Predictions of a model fitted to DFT for real and hypothetical materials (not first-principles results):

Crystal & Symmetry & Case & Method & IP [eV] \\
\hline
potassium telluride K$_{2}$Te$_{3}$ & Pnma & (100) slab, from the bulk band edges & ML-DFT-HSE06 & 5.0 \\
actinium hydride AcH$_{3}$ & P-3c1 & (0001) slab, from the bulk band edges & ML-DFT-HSE06 & 4.7 \\
CaO2 & Pa-3 & (100) surface, from the bulk band edges & ML-DFT-HSE06 & 5.7 \\
strontium gadolinium oxide SrGd$_{2}$O$_{4}$ & Pnma & (100) slab, from the bulk band edges & ML-DFT-HSE06 & 4.6 \\
K4GaSi2O7 & P-1 & (01-1) surface, from the bulk band edges & ML-DFT-r2SCAN & 3.6 \\
(112) SbWO$_{4}$F surface & P4/nmm & from the bulk band edges & ML-DFT-HSE06 & 7.7 \\
lithium calcium telluride Li$_{6}$CaTe$_{4}$ & P4$_{2}$/nmc & (001) slab, from the bulk band edges & ML-r²SCAN+rVV10 & 4.4 \\
(010) Cr(BF$_{4}$)F$_{2}$ surface & P2/c & from the bulk band edges & ML-r²SCAN+U & 9.5 \\